None of the values below was calculated or measured; each is a machine-learned estimate of what the named method would yield. Some random noise has been added.

Modelling a film of Rh(111) on TiO2(101) (rutile structure) with 10.0 atoms/nm² of Cl at the interface (remark: not checked against measurements) with ML-estimated r2SCAN, one finds that the relaxed adhesion energy (work per area to split the interface, minimized over which surface keeps the impurity) is about 0.17 J/m2.
Estimated film-substrate work of separation (including relaxation, with the impurity remaining on the surface where it is more stable) for Cu(111) on molybdite-type MoO3(100) with 5.8 H atoms per square nanometre between them (remark: this method failed a lab check: a work of adhesion's change between two substrates) (ML-estimated r2SCAN+rVV10): 0.9 J/m2.
Going by ML-estimated r2SCAN+rVV10, the separation energy per unit area (after relaxation, impurity kept on the side that minimizes the energy) for rutile-type IrO2(101) covered first with an amount of C equivalent to 1 ML and then with Ag(001) (remark: this method has passed no lab check, and failed one on pairs that react) should be 0.4 J/m2.
As for Mo(110) bonded to V-ended A15-type V3Si(001) with C at an areal density of 5.7 nm^-2 in between (remark: this method has passed no lab check, and failed one on pairs that react), the work of adhesion (energy per area to part the interface into relaxed surfaces, leaving the impurity where the energy is lower) with ML-estimated r2SCAN+rVV10 comes out at 4.7 J/m².
As for a layer of TiN(001) on a substrate of B-ended MgB2(0001) (aluminium diboride structure) with H at 4.1 atoms per nm² sandwiched between them (remark: this method has passed no lab check, and failed one on pairs that react), the interfacial work of separation (both surfaces relaxed, impurity retained by the one that binds it more strongly) with ML-estimated r2SCAN+rVV10 comes out at 2.0 J/m².
Going by ML-estimated r2SCAN, the relaxed separation work for the interface between Sn(100) and Si3N4(0001) (β-silicon nitride structure) containing Ti at 0.31 monolayer coverage (remark: not checked against measurements) should be 0.73 J/m².
The ML-estimated r2SCAN+rVV10 result for the relaxed film-substrate work of separation of the TiN(001)/corundum-type Al2O3(0001) stack with C impurities at 9.2e14 cm⁻² between the layers (remark: this method failed a lab check: a work of adhesion's change between two substrates) is 1.2 J/m².
Note that the ML-estimated r2SCAN+rVV10 relaxed work of separation (impurity left on the energetically preferred surface) for Cr(110) bonded to WB(112) (α-MoB structure) with 13.0 atoms of C per square nanometre in between (remark: this method has passed no lab check, and failed one on pairs that react) is 1.8 J/m2.
The ML-estimated r2SCAN prediction for the work of separation of W(110) deposited over Ti impurities at 1.2e15 cm⁻² on TaN-ended tungsten carbide-type TaN(10-11) (remark: not checked against measurements) is about 4.14 J/m2.
Turning to the interface between Cr(110) and N-ended Ti3AlN(001) (antiperovskite structure) containing 1.3e15 Mg atoms per square centimetre (remark: this method has passed no lab check, and failed one on pairs that react), the ML-estimated r2SCAN+rVV10 separation energy per unit area (after relaxation, impurity kept on the side that minimizes the energy) amounts to about 1.74 J/m².
